Machine-learning estimates, not calculations

1. 4H-SiC (P63mc), Sb on Si's site next to a vacancy of C: ML-estimated HSE06 (remark: shallow levels aren't counted) ε(2+/3+) − Ev 0.75 eV
2. InGaZnO4 (P2/m), Re migration by the interstitial mechanism, ordered crystalline, charge +2: surrogate r2SCAN migration barrier 1.03 eV